Surrogate-model predictions

α-Al2O3, Zr at a site normally held by Al with the Si_O substitutional defect as its nearest neighbour
functional: ML-estimated HSE06
reaction energy gain for Si_O(-2) + Zr_Al(+1) → Si_O–Zr_Al(-1): 2.09 eV

4H-carborundum (P6₃mc), vanadium interstitial complexed with a substitutional Mo impurity at the Si site
functional: estimated HSE06 hybrid DFT
binding energy (positive if they attract) (Mo_Si(-1) + vanadium_i(0) → Mo_Si–vanadium_i(-1)): 1.71 eV

ferroelectric orthorhombic HfO2, P_O substitutional defect next to Ni at an interstitial site
functional: surrogate HSE06
binding energy at E_F = mid-gap: 0.95 eV

wurtzite GaN, Mn-on-Ga substitution immediately neighbouring La at a site normally held by Ga
functional: surrogate HSE06
remark: shallow levels aren't counted
0/-1 ionization level above the VBM: 1.84 eV

BN (boron nitride) (F-43m), interstitial vanadium atom next to Ti incorporated on the B sublattice
functional: ML-predicted DFT-HSE06
remark: shallow levels aren't counted
acceptor level (0/-) below Ec: 0.68 eV

wurtzite AlN (P63mc), complex of an As_N substitution and an extra, interstitial H atom
functional: estimated HSE06
remark: shallow levels aren't counted
+1/-1 transition level relative to the CBM (downward): 2.23 eV

CdTe (F-43m), vanadium migration by the interstitial mechanism, zinc-blende, charge +2
functional: ML-predicted r2SCAN
migration barrier: 0.98 eV

α-quartz SiO2, complex of an As_Si substitution and interstitial K
functional: estimated HSE06
neutral-state association energy: 4.86 eV

monoclinic ZrO2, As on Zr's site next to Re on Zr's site
functional: ML-HSE06
remark: shallow levels aren't counted
transition level above valence band (+2/0): 2.99 eV

β-Ga2O3, nearest-neighbour configuration of Mo substituting for Ga and the Ta_Ga substitutional defect
functional: estimated HSE06
pair binding energy at total charge 0: 0.21 eV

HfZrO4 (Pc), copper substituting for zirconium next to an extra, interstitial hydrogen atom, an ordered alloy
functional: ML-HSE06
remark: shallow levels aren't counted
(+1/0) level measured from the valence band maximum: 0.69 eV